Estimated by a model fitted to DFT

- BeO (space group P63mc), diffusing Ga interstitials in the +1 charge state, wurtzite: ML-estimated HSE06 migration enthalpy 0.89 eV
- bixbyite In2O3, Fe on In's site next to S on O's site: ML-predicted HSE06 (remark: shallow levels aren't counted) transition level above valence band (+5/+3) 1.04 eV
- wurtzite AlN, P_N substitutional defect in the first coordination shell of the Ca_Al substitutional defect: ML-estimated HSE06 stabilization energy of the pair in Ca_Al(+1) + P_N(+3) → Ca_Al–P_N(+4) 2.81 eV
- α-quartz SiO2 (space group P3221), single Ba atom replacing Si immediately neighbouring Cd on the Si sublattice: ML-estimated HSE06 binding energy in the neutral charge state 2.96 eV
- monoclinic HfO2 (space group P21/c), complex of substitutional Mo on the Hf sublattice and Sr in place of one Hf atom: ML-HSE06 binding energy of the neutral pair 4.6 eV
- α-Al2O3, complex of Cl replacing an O atom and Re on the Al site: ML-estimated HSE06 complex binding energy for total charge +3 -0.75 eV
- rutile SnO2, Mo on Sn's site next to Nb on Sn's site: surrogate HSE06 (remark: shallow levels aren't counted) ε(+3/+2) referenced to the valence band edge 1.73 eV
- monoclinic ZrO2, calcium atom occupying a zirconium site paired with an extra, interstitial oxygen atom: ML-predicted HSE06 (remark: shallow levels aren't counted) thermodynamic -2/-4 level above the valence band 2.89 eV
- β-SiC, complex of phosphorus on the silicon site and a manganese interstitial: ML-predicted HSE06 equilibrium binding energy at the valence band's top -1.16 eV
- zinc-blende InP, Al atom occupying an In site paired with Cl at a P site: ML-estimated HSE06 (remark: shallow levels aren't counted) transition level for +2/+1 relative to the VBM 1.07 eV
- wurtzite GaN, nearest-neighbor pair of a N_i interstitial and F in place of one N atom: ML-estimated HSE06 binding energy (attraction positive) for F_N(+2) + N_i(0) → F_N–N_i(+2) 0.75 eV
- diamond cubic Si (space group Fd-3m), Na atom at an interstitial site beside N substituting for Si: ML-estimated HSE06 fixed-charge binding energy (q = 0) 1.16 eV
- β-Ga2O3 (space group C2/m), interstitial nickel beside a Fe_Ga substitution: surrogate HSE06 (remark: shallow levels aren't counted) transition level above valence band (0/-1) 3.76 eV
- diamond, Ru_C–V_C pair carrying total charge +1: ML-HSE06 long-range migration barrier 8.06 eV
- cubic CdTe, Al occupying one Cd site next to the Cr_i defect: ML-predicted HSE06 (remark: shallow levels aren't counted) position of the +3/+2 level above the VBM 0.04 eV
- α-SnO (space group P4/nmm), Zr_Sn-Cl_i pair: estimated HSE06 binding energy evaluated at mid-gap 0.44 eV
- anatase TiO2, nearest-neighbour pair of one Se atom in place of a host O atom and Fe occupying one Ti site: surrogate HSE06 complex binding energy with E_F at the host's own trapped hole's level -0.1 eV
- rutile GeO2, substitutional Ta on the Ge site and substitutional S on the O site on neighbouring sites: estimated HSE06 binding energy associated with S_O(+2) + Ta_Ge(+1) → S_O–Ta_Ge(+3) -0.6 eV
- SiGe, ordered as zinc blende (the real alloy is random), complex of a K interstitial and an extra, interstitial K atom: ML-predicted HSE06 binding energy (positive if they attract) (between neutral defects) -0.04 eV
- ZnS, -1 state of Re on interstitial sites, zinc-blende: surrogate r2SCAN hopping barrier for long-range diffusion 1.12 eV
- diamond-cubic Ge, Al_Ge-Mg_Ge complex: ML-estimated HSE06 (remark: shallow levels aren't counted) position of the -2/-3 level above the VBM 0.57 eV
- rhombohedral perovskite LaAlO3, N at a site normally held by O directly beside the Be_La substitutional defect: estimated HSE06 neutral-state association energy 1.51 eV
- beta-Si3N4 (space group P63/m), complex of boron replacing a silicon atom and a sodium atom occupying a silicon site: ML-estimated HSE06 binding energy (positive if they attract) (Fermi level at mid-gap) -0.59 eV